Calculated results with some random noise added

Calculations on a complex of substitutional La on the Hf sublattice and a Sr_Hf substitution in polar orthorhombic HfO2 with approximate HSE06 yield a binding energy of the pair in charge state -1 of 0.45 eV.